Estimated by a model fitted to DFT

Task: estimate the estimated HSE result for Al<sub>Si</sub>-Mn<sub>i</sub> in 3C-SiC in No. 216 (remark: shallow levels aren't counted).
Answer: double donor level (2+/1+) above E<sub>v</sub> 0.49 eV

Task: estimate the ML-estimated HSE result for Ge<sub>Hf</sub>-Y<sub>Zr</sub> in ordered Hf<sub>0.5</sub>Zr<sub>0.5</sub>O<sub>2</sub> in No. 7 (compositionally ordered alloy) (remark: shallow levels aren't counted).
Answer: transition level (1-/3-) below E<sub>c</sub> 1.17 eV

Task: estimate the estimated HSE result for Mn<sub>Al</sub>-Zr<sub>Al</sub> in w-AlN (remark: shallow levels aren't counted).
Answer: acceptor level (0/1-) above E<sub>v</sub> 4.87 eV

Task: estimate the surrogate HSE result for Ag<sub>Si</sub>-C<sub>i</sub> in Si-I (remark: shallow levels aren't counted).
Answer: donor level (1+/0) above E<sub>v</sub> 0.27 eV

Q: What does ML-predicted HSE give for C<sub>O</sub>-Ti<sub>Mg</sub> in rocksalt MgO (remark: shallow levels aren't counted)?
A: The double donor level (2+/1+) above E<sub>v</sub> is 2.08 eV.

Task: estimate the surrogate HSE result for As<sub>O</sub>-Sc<sub>Hf</sub> in monoclinic HfO<sub>2</sub> in No. 14.
Answer: association energy ((As<sub>O</sub>–Sc<sub>Hf</sub>)′′ from As<sub>O</sub>′ + Sc<sub>Hf</sub>′, energy released on pairing) -0.12 eV

Q: What does surrogate HSE give for Ga<sub>Al</sub>-Cr<sub>i</sub> in zincblende AlAs?
A: The association energy ((Ga<sub>Al</sub>–Cr<sub>i</sub>)<sup>×</sup> from Ga<sub>Al</sub><sup>×</sup> + Cr<sub>i</sub><sup>×</sup>, energy released on pairing) is 0.13 eV.

Q: What does estimated HSE give for Ga on Si's site next to Sn on Si's site in α-quartz SiO2 in P3221 (remark: shallow levels aren't counted)?
A: The donor level (1+/0) above E<sub>v</sub> is 0.16 eV.

Q: What does surrogate r²SCAN give for interstitial Be (Be<sub>i</sub>) diffusion in tetragonal ZrO<sub>2</sub> (q = +2)?
A: The migration barrier is 1.13 eV.

Task: estimate the surrogate HSE result for P<sub>Mo</sub>-Cr<sub>i</sub> in molybdenite (MoS<sub>2</sub>) in No. 194 (remark: shallow levels aren't counted).
Answer: donor level (1+/0) above E<sub>v</sub> 1.23 eV

Task: estimate the surrogate HSE result for P<sub>Si</sub>-Sc<sub>Si</sub> in HfSiO<sub>4</sub> in No. 141 (remark: shallow levels aren't counted).
Answer: donor level (1+/0) above E<sub>v</sub> 0.54 eV

Q: What does ML-estimated HSE give for Se<sub>S</sub>-Sn<sub>W</sub> in tungstenite (WS<sub>2</sub>) in No. 194 (remark: shallow levels aren't counted)?
A: The acceptor level (0/1-) above E<sub>v</sub> is 0.21 eV.